# ML estimates (not calculations)

When Zn3C2O (C2/m) is calculated with ML-DFT (r2SCAN), the phonon-limited resistivity at 300 K is 22.1 μΩ cm.
When Li_{Ca} in CaAl2S4 (Fddd) (at the chemical potential limit most favorable to the defect) is calculated with ML-r2SCAN with HSE06 band edges (remark: further charges may be stable), the formation energy with Fermi level in mid gap is 0.08 eV.
We ran ML-DFT (r2SCAN) on the (010) surface of GeRu3O8 (Immm) and found that its adsorption energy of CO by r2SCAN is -1.36 eV.
When Ge20Se20Si6Te54 glass is calculated with ML-r2SCAN with HSE06's shift (remark: a learned potential made the glass; this method failed a lab check), the estimated Tauc gap is 0.79 eV.
We ran ML-DFT (r2SCAN) on the Cd4Ta2O9(10-10) surface (P-3c1) and found that its ionization energy is 5.99 eV.
We ran ML-r2SCAN, quasi-harmonic to first order on MgTa24B16W3 (P6/mmm) and found that its mean linear thermal expansion at 300 K by r2SCAN is 5.3 10⁻⁶/K.
We ran ML-DFT (r2SCAN) on an amorphous SiO2/HfO2 stack with an oxide layer whose cations are 50% niobium and 50% lanthanum (remark: a learned potential made the glass; this method failed a lab check; the HfO2 is largely crystalline) and found that its threshold shift is -0.374 V.
We ran ML-r2SCAN+rVV10 on the Zr2Sb3WO5(001) surface (C2/m) and found that its work function is 4.60 eV.
When a substitutional vanadium impurity at the copper site in LiCuCO3 (P21/c) is calculated with ML-hybrid DFT (HSE06) (remark: further charges may be stable), the transition level above valence band (0/-1) is 2.73 eV.
When a neutral Cu vacancy in Cu3PS4 (I-42m) (Cu-rich) is calculated with ML-r2SCAN+rVV10, the formation energy is 0.21 eV.
We ran ML-r2SCAN+rVV10 on La0.44Ta0.31Si0.17Hf0.08O1.935 glass (remark: a learned potential made the glass) and found that its formation energy is -3.44 eV/atom.
When Hf3Co4Zn (R-3m) is calculated with ML-DFT (r2SCAN), the formation energy is -0.33 eV/atom.
When Si0.72B0.21Y0.07O1.86 glass is calculated with ML-DFT (r2SCAN) (remark: a learned potential made the glass), the static dielectric constant is 4.42.
We ran an ML model of the study of adsorption in HSE06 (starting from r2SCAN's structures) on the Y4Ta12O35Se(110) surface (Cm) and found that its adsorption energy of S by HSE06 is -0.15 eV.
We ran ML-r2SCAN+rVV10 on the Li3AsP2H6O12(100) surface (P4) and found that its ionization energy is 7.23 eV.
We ran ML-hybrid DFT (HSE06) on NaGe3As3 (Cmc21) and found that its estimated band gap is 1.35 eV.
When the LaS/3C-SiC(100) interface is calculated with ML-DFT (r2SCAN), the interface energy is 1.95 J/m².
When Al6P4O15 (P-1) is calculated with ML-DFT (r2SCAN), the bulk modulus is 87 GPa.
When K3PuO4(OH)2·2H2O (P21/c) is calculated with ML-hybrid DFT (HSE06), the electronic permittivity is 2.68.
We ran ML-DFT (r2SCAN) on K2BaO2 (P-1) and found that its static dielectric constant is 10.4.
When Hf0.46Si0.37Y0.17OxNy glass (N/(N+O) = 0.17) is calculated with ML-DFT (r2SCAN) (remark: a learned potential made the glass), the static dielectric constant is 13.9.
We ran ML-r2SCAN+rVV10 with HSE06 band edges on LiTaO3(11-20) on top of cubic C(110), lattice match 2 and found that its valence offset (film less substrate) is -2.37 eV.
When the V2As(111) surface (Cmce) is calculated with ML-r2SCAN+D4, the surface energy is 1.81 J/m2.
We ran ML-r2SCAN+rVV10 on amorphous Sb27Hf73 (remark: a learned potential made the glass) and found that its density is 12.39 g/cm³.